# Approximate values from a learned model for real and hypothetical materials

We ran ML-r2SCAN+rVV10 on bixbyite Gd$_2$O$_3$(110) deposited on monoclinic SrBi$_2$O$_4$(100) (remark: this method failed a lab check) and found that its work per unit area to separate the interface into two free surfaces is 0.67 J/m^2.
When I4/mmm Ba2ZrO4(001) on F-43m AgI(110) is calculated with ML-r2SCAN+rVV10 (remark: this method failed a lab check), the work per unit area to separate the interface into two free surfaces is 0.48 J/m^2.
When monoclinic NbAs$_2$(10-1) deposited on hexagonal Ti$_2$AlC(0001) is calculated with ML-r2SCAN+rVV10 (remark: this method failed a lab check), the work per unit area to separate the interface into two free surfaces is 3.60 J/m^2.
We ran ML-r2SCAN+rVV10 on monoclinic As$_2$Te$_3$(100) deposited on cubic CrN(100) (remark: this method failed a lab check) and found that its work per unit area to separate the interface into two free surfaces is 0.65 J/m^2.
When cubic antiperovskite Ca$_3$PN(110) deposited on cubic NiAl(110) is calculated with ML-r2SCAN+rVV10 (remark: this method failed a lab check), the work per unit area to separate the interface into two free surfaces is 1.34 J/m^2.
We ran ML-r2SCAN+rVV10 on P63mc ZnO(10-10) on P-62m CaAgP(10-10) (remark: this method failed a lab check) and found that its work per unit area to separate the interface into two free surfaces is 1.69 J/m^2.
When cubic PbSe(111) deposited on trigonal Ge$_2$Sb$_2$Te$_5$(0001) is calculated with ML-r2SCAN+rVV10 (remark: this method failed a lab check), the work per unit area to separate the interface into two free surfaces is 0.32 J/m^2.
When orthorhombic PtSi(100) deposited on hexagonal ZnO(10-10) is calculated with ML-r2SCAN+rVV10 (remark: this method failed a lab check), the work per unit area to separate the interface into two free surfaces is 2.13 J/m^2.
We ran ML-r2SCAN+rVV10 on hexagonal TaS$_2$(0001) deposited on cubic Rb$_2$O(111), coincidence cell 2 (remark: this method failed a lab check) and found that its work per unit area to separate the interface into two free surfaces is 0.82 J/m^2.
We ran ML-r2SCAN+rVV10 on orthorhombic ZnCl$_2$(100) deposited on tetragonal CdZnTe$_2$(100) [zincblende (110)] (remark: this method failed a lab check) and found that its work per unit area to separate the interface into two free surfaces is 0.48 J/m^2.
We ran ML-r2SCAN+rVV10 on Pm-3m MgAu(110) on Fd-3m YRh2(111) (remark: this method failed a lab check) and found that its work per unit area to separate the interface into two free surfaces is 2.72 J/m^2.
We ran ML-r2SCAN+rVV10 on monoclinic Al$_2$O$_3$(100) deposited on hexagonal AgScO$_2$(10-10) (remark: this method failed a lab check) and found that its work per unit area to separate the interface into two free surfaces is 0.83 J/m^2.
When PbFCl-type LaSF(001) deposited on anti-ThCr2Si2-type La$_2$BiO$_2$(103) is calculated with ML-r2SCAN+rVV10 (remark: this method failed a lab check), the work per unit area to separate the interface into two free surfaces is 1.02 J/m^2.
When tetragonal AgGaS$_2$(101) deposited on cubic TiC(100), coincidence cell 2 is calculated with ML-r2SCAN+rVV10 (remark: this method failed a lab check), the work per unit area to separate the interface into two free surfaces is 0.96 J/m^2.
When P-3m1 BaMg2As2(0001) on P2/c InNbO4(010) is calculated with ML-r2SCAN+rVV10 (remark: this method failed a lab check), the work per unit area to separate the interface into two free surfaces is 1.32 J/m^2.
We ran ML-r2SCAN+rVV10 on tetragonal Si$_3$Ge(112) [diamond structure (110)] deposited on B2 TlCl(100), coincidence cell 2 (remark: this method failed a lab check) and found that its work per unit area to separate the interface into two free surfaces is 0.38 J/m^2.